Machine-learning estimates, not calculations

crystal	symmetry	case	theory	result
α-quartz SiO2	-	Y on Si's site next to interstitial O	ML-HSE06	binding energy of the neutral pair 1.9 eV
bixbyite Sc2O3	-	complex of a F atom occupying an O site and an extra, interstitial Cl atom	ML-estimated HSE06	binding energy of the +3 complex -0.31 eV
germanium	-	nearest-neighbour configuration of the P-on-Ge substitution and one Zn atom in place of a host Ge atom	ML-estimated HSE06	binding energy (positive if they attract) (P_Ge(+1) + Zn_Ge(-2) → P_Ge–Zn_Ge(-1)) 0.9 eV
monoclinic ZrO2	P21/c	complex of a Mn_Zr substitution and a Be atom at an interstitial site	ML-HSE06	binding energy with the Fermi level at the conduction band's bottom 0.59 eV
HfO2	Pca21	Lu substituting for Hf next to Ti substituting for Hf	ML-estimated HSE06	neutral binding energy 0.24 eV
fluorite CaF2	-	single Be atom replacing Ca next to the V_F defect	ML-predicted HSE06	binding energy (positive if they attract) (between neutral defects) 0.49 eV
rhombohedral LaAlO3	-	I_O-Cr_i complex	ML-HSE06	binding energy (attraction positive) for I_O(+1) + Cr_i(0) → I_O–Cr_i(+1) 0.41 eV
zinc-blende SiGe	-	Cr on Si's site next to Sn on Ge's site, an ordered alloy	estimated HSE06	complex binding energy, Cr_Si(0) + Sn_Ge(0) → Cr_Si–Sn_Ge(0) 0.19 eV
beta-Si3N4	-	O_N substitution next to a C interstitial	ML-estimated HSE06	fixed-charge binding energy for O_N(+1) + C_i(-2) → O_N–C_i(-1) 3.63 eV
bulk 2H-WS2	-	N_S-Ti_W complex	surrogate HSE06	charge-conserving binding energy for N_S(-1) + Ti_W(-2) → N_S–Ti_W(-3) -1.1 eV
cubic GaSb	-	P on Ga's site next to S on Sb's site	ML-estimated HSE06	binding energy in the neutral charge state 0.92 eV
HfZrO4	Pc	Mg on Zr's site next to Mg on Zr's site, an ordered alloy	ML-predicted HSE06	binding energy (positive if they attract) (Mg_Zr(-2) + Mg_Zr(0) → Mg_Zr–Mg_Zr(-2)) 1.04 eV